All results below come from a machine-learned surrogate that estimates what the named method would give; none is a calculation or measurement. Some random noise has been added.

Here the film-substrate work of separation (including relaxation, with the impurity remaining on the surface where it is more stable) for the Ag(111)/rutile-type RuO2(110) boundary decorated with a sheet density of 6.8e14 H atoms per cm² (remark: not checked against measurements) is given by estimated r2SCAN as 0.79 J/m2.
The estimated r2SCAN+rVV10 relaxed work of adhesion for the La(001)/La2O3(0001) (A-type sesquioxide structure) interface with Mg at 0.60 monolayer coverage (remark: this method failed a lab check: a work of adhesion's change between two substrates) is about 1.0 J/m².
Applied to the Pd_i defect at the plane of contact between Zr5Ge3 and SiGe(110) (remark: an idealized interface), estimated r2SCAN gives the dopant segregation energy as -1.8 eV.
Evaluating the neutral-pair binding energy (positive when the pair is more stable than its separate neutral parts) for a single C interstitial directly beside an extra Cu atom between lattice sites in θ-Al2O3 with estimated HSE06 gives 3.36 eV.
In the estimated r2SCAN description of the Sc interstitial at the plane of contact between NiAs2 and Ge(001) (remark: an idealized interface), the energy of segregation (dopant at the optimal interface site minus dopant in the semiconductor) is -3.2 eV.
Applied to a single Br atom replacing O and the Au interstitial on neighbouring sites in litharge-type SnO (remark: all defects neutral), estimated HSE06 gives the defect-defect binding energy as 0.1 eV.
System: the Be-on-Si substitution at the interface between amorphous Ta0.7Ga0.3O2.2 and Si(001) (remark: an idealized interface; a learned potential made the glass); functional: estimated r2SCAN; segregation energy (energy change on moving the dopant from inside the semiconductor to its most stable interface site): -2.3 eV.
Question: For Li on the Ge sublattice with the Br-on-Ge substitution as its nearest neighbour in SiGe, ordered as zinc blende (the real alloy is random), what is the binding energy (neutral pair relative to its separate neutral parts, positive if bound) in estimated HSE06? Answer: 3.3 eV.
